| compound | space group | case | theory | remark | result |
|---|---|---|---|---|---|
| amorphous Mg0.68Ta0.19Hf0.13O1.42 | - | - | ML-r²SCAN+rVV10 | a learned potential made the glass | Young's modulus 127 GPa |
| HgSe6S2(001) slab | #5 | - | ML-DFT-PBEsol | - | surface energy 0.13 J/m2 |
| LaBe6Si5Ni15Ir3 | #160 | - | ML-DFT-r2SCAN | - | bulk modulus 206 GPa |
| Li2MnSnSe4 | #7 | - | ML-DFT-r2SCAN | - | mean electron effective mass 1.26 m_e |
| CaCrO4(100) (I41/amd) deposited on Ca2ZnN2(001) (I4/mmm) | - | - | ML-r²SCAN+rVV10 with HSE06 band edges | - | valence offset (film less substrate) -3.14 eV |
| SnNi2O4 | #88 | - | ML-DFT-r2SCAN | - | predicted band gap 0.73 eV |
| Ba3O(TeO3)2(10-1) slab | #13 | from the bulk band edges | ML-DFT-r2SCAN | - | ionization energy 4.56 eV |
| copper zirconate | #2 | - | ML-DFT-r2SCAN | without LO-TO splitting | highest zone-center phonon frequency 694 cm-1 |
| MgF2(100) (P42/mnm) deposited on GdGaO3(001) (Pnma), lattice match 2 | - | - | ML-r²SCAN+rVV10 with HSE06 band edges | 4f levels left out | valence offset (film less substrate) -2.80 eV |
| In0.6875Ga0.3125P/AlAs0.6875P0.3125 on GaSb(110) | - | - | ML-HSE06 + spin-orbit coupling | this method failed a lab check | electron barrier from the first layer into the second 0.41 eV |
| CsRbThCl6 | P-31c | - | ML-r²SCAN+rVV10 | - | predicted band gap 5.44 eV |
| MnTi15S32 | #166 | S–Ti antisite pair, charge: 0 | ML-r²SCAN+rVV10 | - | energy to exchange two nearby atoms 3.46 eV |
| BaHf2O5 | Cmcm | - | ML-DFT-HSE06 | - | static dielectric constant 18.7 |
| Mg7TeF12 | #148 | - | ML-r²SCAN+rVV10 | - | shear modulus 41.9 GPa |
| BiVTiO6 | #102 | at a temperature of 300 K | ML-r²SCAN+U | - | isotopically pure lattice thermal conductivity 2.37 W/(m K) |
| NpAsS4 | #2 | - | ML-r²SCAN+rVV10 | - | shear modulus 13.0 GPa |